Surrogate-model predictions

Formula  Method  Remark  Work of separation [J/m²]
film of tetragonal MoSi₂(110) on monoclinic Hf₂Te(001)  ML-estimated r²SCAN+rVV10  -  1.8
film of cubic Co₂MnSi(110) on cubic KMgH₃(110)  ML-estimated r²SCAN+rVV10  this method failed a lab check: work of separation  1.6
P63/mcm Hf5Ge3(10-11) on Cmcm Zr3AlN(001)  ML-estimated r²SCAN+rVV10  -  2.9
film of orthorhombic CoGe₂(110) on tetragonal XeF₂(101)  ML-estimated r²SCAN+rVV10  this method failed a lab check: work of separation  2.3
film of trigonal Co₂AlSi₂(0001) on cubic Pd(110)  ML-estimated r²SCAN+rVV10  -  4.3
film of tetragonal Fe₂B(101) on hexagonal Co(0001)  ML-estimated r²SCAN+rVV10  -  4.4
film of cubic NiMnSb(110) on hexagonal CdS(11-20)  ML-estimated r²SCAN+rVV10  this method failed a lab check: work of separation  0.9
film of rhombohedral Te₄O₉(0001) on cubic CdTe(111)B  ML-estimated r²SCAN+rVV10  -  0.5
film of cubic LaH₂(110) on orthorhombic MoO₃(100)  ML-estimated r²SCAN+rVV10  this method failed a lab check: work of separation  3.1
film of orthorhombic Cu₃Sn(001) on orthorhombic Cr₃C₂(001)  ML-estimated r²SCAN+rVV10  -  3
film of trigonal GeO₂(10-10) on tetragonal ZnF₂(110)  ML-estimated r²SCAN+rVV10  -  1.6
film of cubic Mo₃Ge(100) on cubic TiN(100)  ML-estimated r²SCAN+rVV10  -  2.3
film of cubic LiGa(110) on cubic MgCu₂(111)  ML-estimated r²SCAN+rVV10  -  2.2
Na(110)/Ca-terminated CaTiO₃(010)  ML-estimated r²SCAN+rVV10  this method failed a lab check: a work of adhesion's change between two substrates  0.5
film of tetragonal SrO₂(001) on orthorhombic SrBi₂Ta₂O₉(100)  ML-estimated r²SCAN+rVV10  -  0.6
Fd-3m SrPd2(111) on Pm-3m PrCd(110)  ML-estimated r²SCAN+rVV10  -  1.9
film of hexagonal YSF(0001) on cubic SrCl₂(110)  ML-estimated r²SCAN+rVV10  -  0.7
Im-3m Fe(110) on P3121 BaZnO2(10-12)  ML-estimated r²SCAN+rVV10  this method failed a lab check: work of separation  2.1
film of orthorhombic NdBO₃(011) on tetragonal Li₂CN₂(101)  ML-estimated r²SCAN+rVV10  -  0.9
Sr(111)/Si-terminated V₃Si(111)  ML-estimated r²SCAN+rVV10  this method has passed no lab check, and failed one on pairs that react  1.7
Pb(111)/GaPO₄(01−12)  ML-estimated r²SCAN+rVV10  this method failed a lab check: a work of adhesion's change between two substrates  0.3
Ta(110)/TiAl-terminated Ti₃AlC(111)  ML-estimated r²SCAN+rVV10  this method has passed no lab check, and failed one on pairs that react  4.7
film of cubic Mo₃Si(111) on hexagonal InN(0001)A  ML-estimated r²SCAN+rVV10  this method failed a lab check: work of separation  4
Fd-3m LaRh2(100) on Pm-3m Ti3InN(100)  ML-estimated r²SCAN+rVV10  -  3.4